| Crystal | Method | Remark | Band offset VBM(first layer) − VBM(second layer) [eV] |
|---|---|---|---|
| In0.625Al0.1875Ga0.1875P/In0.3125Ga0.6875As heterostructure, pseudomorphic on GaAs(001) | ML-HSE06 + SOC | this method failed a lab check | -0.66 |
| In0.75Al0.25As0.5Sb0.5/Al0.375Ga0.625Sb heterostructure, pseudomorphic on CdS0.1875Se0.8125(110) | ML-HSE06 + SOC | this method failed a lab check | -0.16 |
| AlAs0.0625P0.9375/In0.0625Al0.9375As heterostructure, pseudomorphic on GaAs(001) | ML-HSE06 + SOC | this method failed a lab check | -0.39 |
| AlAs0.5625Sb0.4375/In0.8125Ga0.1875As0.6875P0.3125 heterostructure, pseudomorphic on InP(001) | ML-HSE06 + SOC | this method failed a lab check | 0.01 |
| Cd0.8125Mg0.1875S0.8125Te0.1875/In0.25Al0.1875Ga0.5625As heterostructure, pseudomorphic on InAs(001) | ML-HSE06 + SOC | this method failed a lab check | -0.99 |
| Zn0.5625Cd0.4375Se/GaAs heterostructure, pseudomorphic on InP(001) | ML-HSE06 + SOC | this method failed a lab check | -0.98 |
| Ge/Si0.8125Ge0.1875 on GaAs(001) | ML-HSE06 + SOC | this method failed a lab check | 0.51 |
| Si0.65625Ge0.34375/Si0.8125Ge0.1875 heterostructure, pseudomorphic on Ge(001) | ML-HSE06 + SOC | this method failed a lab check | 0.07 |
| In0.1875Al0.8125P/MgS0.8125Se0.1875 heterostructure, pseudomorphic on InP(001) | ML-HSE06 + SOC | this method failed a lab check | 1.54 |
| InP/Al0.125Ga0.875Sb heterostructure, pseudomorphic on GaSb(001) | ML-HSE06 + SOC | this method failed a lab check | -0.77 |
| InP0.75Sb0.25/In0.1875Al0.8125As0.125Sb0.875 heterostructure, pseudomorphic on InP(001) | ML-HSE06 + SOC | this method failed a lab check | -0.33 |
| In0.5Al0.125Ga0.375Sb/InSb heterostructure, pseudomorphic on CdTe(110) | ML-HSE06 + SOC | this method failed a lab check | -0.05 |
| InAs0.25P0.75/AlAs on InP(001) | ML-HSE06 + SOC | this method failed a lab check | 0.10 |
| In0.625Al0.0625Ga0.3125As/In0.25Al0.75As heterostructure, pseudomorphic on InP(001) | ML-HSE06 + SOC | this method failed a lab check | 0.31 |
| InAs0.375P0.625/In0.75Al0.25As0.125P0.875 heterostructure, pseudomorphic on InP(110) | ML-HSE06 + SOC | this method failed a lab check | 0.28 |
| AlSb/In0.4375Al0.5625Sb heterostructure, pseudomorphic on In0.3125Al0.6875Sb(001) | ML-HSE06 + SOC | this method failed a lab check | -0.15 |